Estimates, from a fitted model

The ML-estimated bandgap of Ag0.3Rb0.7Cl is 4.3 electron volts (room temperature).

Update: BaLi0.9Cs0.1F2.8O0.1 ML-estimated linear thermal expansion coefficient is 29.5 10⁻⁶ K⁻¹.

The ML-estimated room-temperature thermal conductivity shown by BaGa₂SiSe₆ is 0.9 W/(m K).

P6₃/m As₃Pb₅ClS₉ has a room-temperature ML-estimated a-axis length of 8.23 angstroms.